Within ML-r²SCAN+rVV10, amorphous Ti–Ge–W–O (23.4 at.% Ti, 4.8 at.% Ge, 3.8 at.% W and 67.9 at.% O) (remark: a learned potential made the glass) is found to have a volumetric mass density of 4.34 g/cc. Within ML-r²SCAN+rVV10, amorphous P–Si–La–O (18.1 at.% P, 7.5 at.% Si, 5.6 at.% La and 68.8 at.% O) (remark: a learned potential made the glass) is found to have a volumetric mass density of 3.15 g/cc. Within ML-r²SCAN+rVV10, amorphous Te–Zn–Zr–Sn–O (22.1 at.% Te, 10.7 at.% Zn, 2.6 at.% Zr, 1.5 at.% Sn and 63.1 at.% O) (remark: a learned potential made the glass) is found to have a volumetric mass density of 5.52 g/cc. amorphous Hf45La30Sr25 oxide was studied in ML-r²SCAN+rVV10 (remark: a learned potential made the glass), where its volumetric mass density equals 7.06 g/cc.